C12H10I3O2Sb (P-1, no. 2) | ML-r2SCAN+rVV10 | electron effective mass m* 2.9 m₀
K4TcMoBr10Cl (P-1, no. 2) | ML-r2SCAN+rVV10 | electron effective mass m* 4.5 m₀
ReO3-type AlF3 | ML-r2SCAN+U | electron effective mass m* 0.57 m₀
RbAlGeO4 (Pna21, no. 33) | ML-r2SCAN | electron effective mass m* 0.45 m₀
PbZn11S12 (C2, no. 5) | ML-r2SCAN+rVV10 | electron effective mass m* 0.37 m₀
Zn3GeAs2S2 (P-4m2, no. 115) | ML-r2SCAN | electron effective mass m* 0.120 m₀
AgGa5Te8 (C2) | ML-r2SCAN+rVV10 | electron effective mass m* 0.197 m₀
LaSe2F (Pm, no. 6) | ML-r2SCAN+rVV10 | electron effective mass m* 0.40 m₀
Al2GeSiTe6 (Cc, no. 9) | ML-r2SCAN+rVV10 | electron effective mass m* 0.67 m₀
CaHfMgHIO4 (Pnma, no. 62) | ML-r2SCAN, without spin-orbit coupling, over all directions | electron effective mass m* 1.38 m₀
C18H30Ag6Br4O18S2 (P-1, no. 2) | ML-r2SCAN+rVV10 | electron effective mass m* 3.6 m₀
MgSiF6 (P21/c, no. 14) | ML-r2SCAN+U | electron effective mass m* 0.57 m₀
TaO2Cl (Cmcm, no. 63) | ML-r2SCAN+rVV10 | electron effective mass m* 0.61 m₀
LiBaIrF6 (F-43m, no. 216) | ML-r2SCAN | electron effective mass m* 2.9 m₀
Na2Sn(OH)6 (P-3, no. 147) | ML-r2SCAN+rVV10 | electron effective mass m* 0.47 m₀
Zr3Tl8Ge2Cl24 (I4/mmm) | ML-r2SCAN+rVV10 | electron effective mass m* 2.63 m₀
K6NbBr3O5 (Pm) | ML-r2SCAN+rVV10 | electron effective mass m* 2.32 m₀
SrCd2Sb2 (P-3m1, no. 164) | ML-r2SCAN+rVV10 | electron effective mass m* 0.118 m₀
KSr3AgS4 (Pm, no. 6) | ML-r2SCAN+rVV10 | electron effective mass m* 0.40 m₀
CsInF4 (P-1, no. 2) | ML-r2SCAN | electron effective mass m* 0.60 m₀
SrFePaO5 (C2/c, no. 15) | ML-r2SCAN+U | electron effective mass m* 25.3 m₀
PtSiSb (P21/c) | ML-r2SCAN | electron effective mass m* 0.37 m₀
Ce3In2Si3BO15 (P4/mmm, no. 123) | ML-r2SCAN+U | electron effective mass m* 0.94 m₀
Rb4P2S6·6H2O (P21/c, no. 14) | ML-r2SCAN | electron effective mass m* 1.09 m₀
CdMo2Se12Br3 (Ibam, no. 72) | ML-r2SCAN+rVV10 | electron effective mass m* 3.5 m₀
RbCaAl3Si5O16 (P-1, no. 2) | ML-r2SCAN+rVV10 | electron effective mass m* 0.50 m₀
Cs4Rb2Cu3Cl12 (P4/mmm) | ML-r2SCAN+rVV10 | electron effective mass m* 3.8 m₀
CaMg5Cl12 (P3m1, no. 156) | ML-r2SCAN+rVV10 | electron effective mass m* 0.48 m₀
NiTi2O2(TaO4)2 (P21/c, no. 14) | ML-r2SCAN+U | electron effective mass m* 3.4 m₀
Na3Nd3W2O12 (Ia-3d) | ML-r2SCAN | electron effective mass m* 1.62 m₀
RbPrSe2 (R-3m, no. 166) | ML-r2SCAN+rVV10 | electron effective mass m* 0.53 m₀
Ag2MgSnS4 (I-4) | ML-r2SCAN+rVV10 | electron effective mass m* 0.222 m₀